However they are worded, all statements below give machine-learned estimates of the named method's results, not calculations or measurements. Some random noise has been added.

Going by surrogate HSE06, the binding energy (positive if they attract) (between neutral defects) for P on O's site next to interstitial H in ceria (CeO2) (Fm-3m) should be 2.8 eV.
The pairing energy for neutral defects (positive if bound) for a Zn–Mn defect pair (Zn_i–Mn_Zn) in zinc selenide, according to surrogate HSE06, is about 1.1 eV.
In the case of Ca on Sc's site next to interstitial Mn in cubic Sc2O3 (Ia-3), the complex binding energy for neutral pair from neutral constituents (isolated defects minus complex) from surrogate HSE06 is 4.7 eV.
For reference, the surrogate HSE06 binding energy Eb (neutral pair from neutral constituents, > 0 is attractive) for the vacancy–boron complex (v_O–B_i) in baddeleyite (zirconium dioxide) is about 0.69 eV.
As for the Crᵢ–Niᵢ complex in GaSb, the binding energy Eb (neutral defects, positive if bound) with surrogate HSE06 comes out at 1.1 eV.
The E$_{bind}$ for neutral pair from neutral constituents (energy released on pairing) for substitutional Re on the In site paired with a Hf interstitial defect in indium(III) phosphide (InP), according to surrogate HSE06, is 1.5 eV.
The association energy (neutral defects, positive if bound) for P on N's site next to S on O's site in Si2N2O (Cmc21), according to surrogate HSE06, is 0.92 eV.
Surrogate HSE06 puts the binding energy (positive if they attract) (between neutral defects) for an interstitial cobalt atom adjacent to a copper-on-gallium substitution in beta-Ga2O3 at about 5.1 eV.
The value we adopt for the surrogate HSE06 binding energy (positive if they attract) (between neutral defects) of W on Cu's site next to interstitial H in Cu2O (Pn-3m) is about 1.79 eV.
Note on the Pt–Hf complex (Pt(i)–Hf(i)) in indium phosphide (InP): complex binding energy (> 0 is attractive) for neutral defects with surrogate HSE06 is 1.5 eV.
Result for As occupying one Mo site and As occupying one Mo site side by side in MoTe₂ monolayer, surrogate HSE06 level, pair binding strength (energy by which the neutral pair lies below its separate neutral constituents): 1.2 eV.
